Estimated by a model fitted to DFT

WC(11-20)/AgGaS2(103) junction
functional: estimated r2SCAN+rVV10
remark: this method failed a lab check: work of separation
work of separation: 2.6 J/m²

Rb2Se(110)/NaBr(110) junction
functional: estimated r2SCAN+rVV10
work of separation: 0.52 J/m²

P6/mmm TaB2(0001) on P4/nmm BiOCl(001)
functional: estimated r2SCAN+rVV10
remark: this method failed a lab check: work of separation
work of separation: 1.16 J/m²

monoclinic tungsten trioxide-type WO3(010)–W(110) interface
functional: estimated r2SCAN+rVV10
remark: this method failed a lab check: a work of adhesion's change between two substrates
work of separation: 1.86 J/m²